Properties predicted by machine learning for real and hypothetical materials.

When amorphous Hf75B22Ni3 oxide is calculated with ML-r²SCAN+rVV10 (remark: a learned potential made the glass), the density (d) is 8.16 g/cc. When Sn15Te57S28 glass (at.%) is calculated with ML-r²SCAN with HSE06's shift (remark: a learned potential made the glass; this method failed a lab check), the estimated Tauc gap is 0.51 eV. We ran ML-r²SCAN on amorphous Si64Al26La6Zn4 oxide (remark: a learned potential made the glass) and found that its zero-frequency dielectric constant is 5.93. We ran ML-r²SCAN on Rh2SnAs [Pmma] and found that its Drude plasma frequency is 4.60 eV. When KBi2Br7 [P-1] is calculated with ML-r²SCAN and r²SCAN+rVV10, the high-frequency dielectric constant ε∞ is 4.27. When GaP2 [Pbam] is calculated with ML-evGW0, the estimated band gap is 1.82 eV. When Ho0.8B0.2O1.5 on a Si substrate is calculated with ML-r²SCAN with hybrid band edges (remark: a learned potential made the glass; this method failed a lab check; 4f levels left out), the conduction band lineup (insulator measured from the semiconductor) is 1.90 eV. We ran ML-r²SCAN on Ca3Sn3Ir3O10 [Pmmm] and found that its orientation-averaged linear expansion coefficient α(300 K) is 7.7 ppm/°C.